Machine-learning estimates, not calculations

* Pnma SrNbO3(010) on F-43m CdS(100): ML-r2SCAN+rVV10 (remark: this method failed a lab check: work of separation) work of separation 1.52 J/m²
* Fe₃Al(110) [Fm3̄m]/VIr₃(100) [Pm3̄m] junction: ML-r2SCAN+rVV10 work of separation 5.36 J/m²
* I-42d CuGaSe2(101) on P63mc CuI(11-20): ML-r2SCAN+rVV10 work of separation 0.35 J/m²
* LiGa(111) [Fd3̄m]/CuCl(100) [F4̄3m] junction: ML-r2SCAN+rVV10 (remark: this method failed a lab check: work of separation) work of separation 1.22 J/m²
* P21/m In6S7(001) on I-42d AgAlTe2(110): ML-r2SCAN+rVV10 work of separation 0.43 J/m²
* Ca₃PN(110) [Pm3̄m]/Y₂Ge₂O₇(001) [P4₃2₁2] junction: ML-r2SCAN+rVV10 work of separation 1.36 J/m²
* Ti₃Se₄(101̄0) [P6₃/m]/Nb₃B₄(101) [Immm] junction: ML-r2SCAN+rVV10 work of separation 2.45 J/m²
* ZrRh₃(100) [Pm3̄m]/Pd₁₃Te₃(100) [Fd3̄m] junction: ML-r2SCAN+rVV10 work of separation 3.92 J/m²
* FeP₂(101) [Pnnm]/MgAl₂Se₄(0001) [R3̄m] junction: ML-r2SCAN+rVV10 work of separation 0.31 J/m²
* Co(111) [Fm3̄m]/Ag₂MoO₄(111) [Fd3̄m] junction: ML-r2SCAN+rVV10 (remark: this method failed a lab check: work of separation) work of separation 1.31 J/m²
* Cu₂SnTe₃(010) [Imm2]/Y₂BiO₂(103) [I4/mmm] junction: ML-r2SCAN+rVV10 work of separation 0.82 J/m²
* Nb₃Sn(110) [Pm3̄n]/Cr₃Si(100) [Pm3̄n] junction: ML-r2SCAN+rVV10 work of separation 4.94 J/m²
* CoGe₂(201) [Cmce]/MgAu(110) [Pm3̄m] junction: ML-r2SCAN+rVV10 work of separation 1.85 J/m²
* AlF₃(011̄2) [R3̄c]/ZnAl₂S₄(100) [Fd3̄m] junction: ML-r2SCAN+rVV10 work of separation 1.28 J/m²
* Ti(0001) [P6₃/mmc]/TaN(112̄0) [P6̄m2] junction: ML-r2SCAN+rVV10 work of separation 5.15 J/m²
* PtCoO₂(0001) [R3̄m]/Mo₂B(101) [I4/mcm] junction: ML-r2SCAN+rVV10 work of separation 6.03 J/m²
* CuZn(110) coating on tungsten carbide-type MoC(101̄1): ML-r2SCAN+rVV10 (remark: this method has passed no lab check, and failed one on pairs that react) work of separation 2.88 J/m²
* Ta₃S₂(010) [Aem2]/SrGeO₃(111̄) [C2/c] junction: ML-r2SCAN+rVV10 (remark: this method failed a lab check: work of separation) work of separation 0.47 J/m²
* P42/n Hf3Ge(100) on Pnma Ca2GeO4(010): ML-r2SCAN+rVV10 (remark: this method failed a lab check: work of separation) work of separation 2.53 J/m²
* BiTaO₄(010) [Pnna]/Rb₂O(111) [Fm3̄m] junction: ML-r2SCAN+rVV10 work of separation 1.1 J/m²
* Ru₂Si(001) [Pnma]/IrO₂(100) [P4₂/mnm] junction: ML-r2SCAN+rVV10 work of separation 3.32 J/m²
* Sb₂Se₃(100) [Pnma]/SrO(100) [Fm3̄m] junction: ML-r2SCAN+rVV10 work of separation 0.32 J/m²
* Re(0001) coating on δ-MoN-type MoN(0001): ML-r2SCAN+rVV10 (remark: this method has passed no lab check, and failed one on pairs that react) work of separation 4.11 J/m²
* C(110) [Fd3̄m]/Ba₃SiO₅(112) [I4/mcm] junction: ML-r2SCAN+rVV10 work of separation 0.53 J/m²
* Cu₃Sn(100) [Pmmn]/LaRh₂(111) [Fd3̄m] junction: ML-r2SCAN+rVV10 work of separation 2.59 J/m²
* PaN(111) [Fm3̄m]/YbHg(111) [Pm3̄m] junction: ML-r2SCAN+rVV10 work of separation 2.22 J/m²
* Pm-3m BaNbO3(100) on P42/mnm CrO2(100): ML-r2SCAN+rVV10 work of separation 2.28 J/m²
* Cu₂ZnSiS₄(010) [Pmn2₁]/KPrS₂(0001) [R3̄m] junction: ML-r2SCAN+rVV10 work of separation 0.27 J/m²
* Nb₂GaC(0001) [P6₃/mmc]/LaH₂(110) [Fm3̄m] junction: ML-r2SCAN+rVV10 work of separation 1.96 J/m²
* HfSi(001) [Pnma]/InGaN₂(010) [Pmc2₁] [wurtzite (10-10)] junction: ML-r2SCAN+rVV10 (remark: this method failed a lab check: work of separation) work of separation 2.22 J/m²
* P4/nmm HfSiS(001) on Pm-3m Fe4N(100): ML-r2SCAN+rVV10 work of separation 2.03 J/m²
* Re(0001) coating on rutile-type ZnF₂(110): ML-r2SCAN+rVV10 (remark: this method failed a lab check: a work of adhesion's change between two substrates) work of separation 0.84 J/m²